crystal; symmetry; functional; remark; result
Ca2TiMoO6 (calcium titanium molybdenum oxide); Aem2, #39; ML-r²SCAN+U; -; distance to the next valence band of its spin 0.008 eV
SrZr9Ti3Zn2Fe6; Pm; ML-r2SCAN; -; absorption of a small sphere in water (700 to 1350 nm) 4.66 μm²/μm³
strontium(001)–ruthenium dioxide (110) interface; -; ML-r²SCAN+rVV10; this method failed a lab check; work of adhesion (at most twice the metal's surface energy) 0.92 J/m²
La9Ta2NbN21 (lanthanum tantalum niobium nitride); R3m, #160; ML-r2SCAN; -; colour CIELAB (L*) 58.5